formula, method, remark, static dielectric constant
"non-crystalline SiAlON (30.9 at.% Si, 5.9 at.% Al, 48 at.% O and 15.2 at.% N)", ML-DFT-r2SCAN, a learned potential made the glass, 5.39
amorphous Hf60Ta40 oxide, ML-DFT-r2SCAN, a learned potential made the glass, 18.9
non-crystalline titanium hafnium silicon oxide (Ti0.68Hf0.23Si0.09O2), ML-DFT-r2SCAN, a learned potential made the glass, 23.0
non-crystalline zirconium silicon oxide (Zr0.51Si0.49O2), ML-DFT-r2SCAN, a learned potential made the glass, 11.0
amorphous In46Sn25Fe21Zn8 oxide, ML-DFT-r2SCAN, a learned potential made the glass, 15.6
amorphous Ta51Ti39Bi10 oxide, ML-DFT-r2SCAN, a learned potential made the glass, 23.9
amorphous Si80Zr13Co7 oxide, ML-DFT-r2SCAN, a learned potential made the glass, 5.05
"non-crystalline Ta–Ge–As–Sb (57 at.% Ta, 19 at.% Ge, 12 at.% As and 12 at.% Sb)", ML-DFT-r2SCAN, a learned potential made the glass, 19.5
"non-crystalline TaSiON (24.5 at.% Ta, 8.6 at.% Si, 43.5 at.% O and 23.4 at.% N)", ML-DFT-r2SCAN, a learned potential made the glass, 17.4
non-crystalline Sn-Zr-O (cation ratio Sn:Zr = 87:13), ML-DFT-r2SCAN, a learned potential made the glass, 15.4
amorphous Fe52Sb37In11 oxide, ML-DFT-r2SCAN, a learned potential made the glass, 14.6
non-crystalline indium magnesium oxide (Mg/(In+Mg) = 0.24), ML-DFT-r2SCAN, a learned potential made the glass, 14.8
"non-crystalline zinc aluminum tin oxide (Al/(Zn+Al+Sn) = 0.24, Sn/(Zn+Al+Sn) = 0.23)", ML-DFT-r2SCAN, a learned potential made the glass, 12.5
amorphous Ta77Zr18Hf5 oxide, ML-DFT-r2SCAN, a learned potential made the glass, 19.6
amorphous Zr75Hf25 oxynitride with 24% N, ML-DFT-r2SCAN, a learned potential made the glass, 26.1
"non-crystalline titanium silicon yttrium tantalum oxide (Si/(Ti+Si+Y+Ta) = 0.28, Y/(Ti+Si+Y+Ta) = 0.2, Ta/(Ti+Si+Y+Ta) = 0.14)", ML-DFT-r2SCAN, a learned potential made the glass, 15.4
amorphous Zr81Al13Sc6 oxynitride with 55% N, ML-DFT-r2SCAN, a learned potential made the glass, 27.2
non-crystalline Sn-Si-O (cation ratio Sn:Si = 85:15), ML-DFT-r2SCAN, a learned potential made the glass, 13.1
non-crystalline indium niobium oxide (Nb/(In+Nb) = 0.43), ML-DFT-r2SCAN, a learned potential made the glass, 19.5
"non-crystalline HfZrON (20.7 at.% Hf, 18.4 at.% Zr, 26.2 at.% O and 34.7 at.% N)", ML-DFT-r2SCAN, a learned potential made the glass, 27.9
non-crystalline tantalum lead oxide (Pb/(Ta+Pb) = 0.25), ML-DFT-r2SCAN, a learned potential made the glass, 20.4
"non-crystalline zinc gallium tin oxide (Ga/(Zn+Ga+Sn) = 0.11, Sn/(Zn+Ga+Sn) = 0.11)", ML-DFT-r2SCAN, a learned potential made the glass, 13.0
"non-crystalline indium zinc aluminum oxide (Zn/(In+Zn+Al) = 0.27, Al/(In+Zn+Al) = 0.21)", ML-DFT-r2SCAN, a learned potential made the glass, 13.8
"non-crystalline hafnium germanium tantalum oxide (Ge/(Hf+Ge+Ta) = 0.26, Ta/(Hf+Ge+Ta) = 0.07)", ML-DFT-r2SCAN, a learned potential made the glass, 15.4
non-crystalline aluminum magnesium oxide (Mg/(Al+Mg) = 0.14), ML-DFT-r2SCAN, a learned potential made the glass, 8.6
"non-crystalline LaAlON (28.3 at.% La, 15.3 at.% Al, 38.3 at.% O and 18 at.% N)", ML-DFT-r2SCAN, a learned potential made the glass, 23.0
amorphous N96Ti4 oxide, ML-DFT-r2SCAN, a learned potential made the glass, 7.7
"non-crystalline SiBaTiON (26.8 at.% Si, 7.1 at.% Ba, 3.3 at.% Ti, 54 at.% O and 8.8 at.% N)", ML-DFT-r2SCAN, a learned potential made the glass, 7.9
"non-crystalline aluminum lead boron oxide (Pb/(Al+Pb+B) = 0.4, B/(Al+Pb+B) = 0.15)", ML-DFT-r2SCAN, a learned potential made the glass, 12.6
amorphous S97Al3 oxide, ML-DFT-r2SCAN, a learned potential made the glass, 5.97
amorphous Ge51Si26Sr23 oxide, ML-DFT-r2SCAN, a learned potential made the glass, 7.8
non-crystalline SnTe (atomic ratio Sn:Te = 50:50), ML-DFT-r2SCAN, a learned potential made the glass, 36.0